# ML estimates for materials that may not exist

compound, space group, system, functional, work function [eV]
HfCrAl6, P4/mmm, (100) surface, ML-r²SCAN, 4.3